Machine-learning estimates (not first-principles results):

crystal; symmetry; theory; remark; result
amorphous As–Te–S (13 at.% As, 51 at.% Te and 36 at.% S); -; ML-r²SCAN with HSE06's shift; "a learned potential made the glass; this method failed a lab check"; predicted Tauc band gap 0.73 eV
amorphous S79Ti21 oxynitride with 33% N; -; ML-DFT (r2SCAN); a learned potential made the glass; formation energy per atom (ΔE_f) -1.63 eV atom⁻¹
Pt15AlB16; Cm; ML-DFT (r2SCAN); -; predicted band gap 0.00 eV
Ca8As3PI4; R-3m, #166; ML-r²SCAN+rVV10; -; predicted band gap 1.77 eV